Machine-learning estimates, not calculations

CuAu-type InGaAs$_2$, complex formed by a Ni atom occupying a Ga lattice site and an Ag atom occupying an In lattice site, long-range-ordered alloy / surrogate hybrid DFT (HSE06) / association energy (positive means attraction) for Ag$_\text{In}^{0}$ + Ni$_\text{Ga}^{-1}$ ⇌ (Ag$_\text{In}$–Ni$_\text{Ga}$)$^{-1}$: 0.08 eV